Every entry in this file is a machine-learned estimate of what the listed functional would return, not a calculated or measured result. Some random noise has been added.

Within the estimated r2SCAN approximation, the interfacial segregation energy for Y5Ge3 on Si(001) with substitutional Ge on the Si site at the interface (remark: an idealized interface) takes the value 0.0 eV.
Note on the TiN(001)/ZnTiO3(10-14) (ilmenite structure) interface after the addition of 0.17 ML of C (remark: not checked against measurements): work of separation (relaxed, with the impurity staying on whichever surface gives the lower energy) with estimated r2SCAN is 1.0 J/m2.
In the estimated HSE06 description of substitutional P on the O site next to interstitial Ni in bixbyite In2O3, the association energy (energy released on pairing, with all species neutral) is 2.1 eV.
System: the In-on-Si substitution placed at the amorphous Nb0.9Ti0.1O2.45-on-SiGe(001) interface (remark: an idealized interface; a learned potential made the glass); functional: estimated r2SCAN; segregation energy (final minus initial energy as the dopant leaves the semiconductor interior for the best interface site): about -0.03 eV.
Going by estimated HSE06, the sequential binding energy (energy with which the preformed neutral cluster holds one further neutral interstitial) for a vacancy with two Be on neighbouring lattice sites in Si (Fd-3m) with Zr at an interstitial site attached should be 3.4 eV.
Estimated HSE06 predicts the neutral-pair binding energy (positive when the pair is more stable than its separate neutral parts) for the Te-on-N substitution and the V_N defect on neighbouring sites in AlN (P63mc) to be 1.36 eV.
Checked the estimated r2SCAN bulk-to-interface segregation energy for a single Li interstitial placed at the Pt2Ge (Fe2P type)-on-Si(001) interface (remark: an idealized interface) and got -1.7 eV.
Evaluating the pair binding strength (energy by which the neutral pair lies below its separate neutral constituents) for an empty N lattice site and As substituting for Al in adjacent positions in the wurtzite AlN lattice with estimated HSE06 gives about 1.61 eV.
Within the estimated HSE06 approximation, the neutral-state binding energy for a complex of the P_Ge substitutional defect and interstitial vanadium at nearest-neighbour separation in germanium takes the value 1.2 eV.
The value we adopt for the estimated r2SCAN interface segregation energy of substitutional Sn on the Si site in the interfacial region of NiGe (MnP type)/SiGe(001) (remark: an idealized interface) is about -0.38 eV.
With the estimated r2SCAN functional, the dopant segregation energy (positive if the dopant prefers the semiconductor interior to every interface site) for the Ti_i defect at the junction of Pb and Si(001) (remark: an idealized interface) works out to about -0.71 eV.
